Estimated by a model fitted to DFT

Q: What does ML-predicted HSE06 give for substitutional Sc on the Zr site with the La-on-Hf substitution as its nearest neighbour in HfZrO4 [Pc] (an ordered alloy)?
A: The complex binding energy, La_Hf(+1) + Sc_Zr(0) → La_Hf–Sc_Zr(+1) is 1.02 eV.